Read every value below as a machine-learned estimate of what the stated method would give, not as a calculation or measurement. Some random noise has been added.

The entry for a defect pair of a Ge vacancy and interstitial Mn in zinc-blende Si0.5Ge0.5 (ordered alloy) records the ML-estimated HSE06 hybrid DFT Eb for neutral pair from neutral constituents (isolated defects minus complex) as 2.8 eV.
Method: ML-estimated HSE06 hybrid DFT; property: binding energy (positive if they attract) (between neutral defects); structure: fluorine on a lattice site adjacent to the zinc interstitial (F_{Si}–Zn_{i}) in Si; value: 3.4 eV.
ML-estimated HSE06 hybrid DFT predicts the capture energy (drop in energy on adding one neutral interstitial to the neutral cluster) for a cluster of three Si substituted next to a vacancy in Ge (germanium) after capturing interstitial tantalum to be 3.93 eV.
The ML-estimated HSE06 hybrid DFT result for the pairing energy (positive if bound) for neutral pair from neutral constituents of a defect pair of Cu at a substitutional site and a Mn interstitial in germanium is 2.09 eV.
What does ML-estimated HSE06 hybrid DFT give for the binding energy (energy cost of separating the pair) for neutral pair from neutral constituents of a defect pair of chlorine in an interstitial position and aluminum in an interstitial position in Si? 0.9 eV.
Our ML-estimated HSE06 hybrid DFT estimate of the pair binding energy for neutral pair from neutral constituents (positive means attraction) for the (Pdᵢ + Ruᵢ) complex in α-Ge is about 1.1 eV.
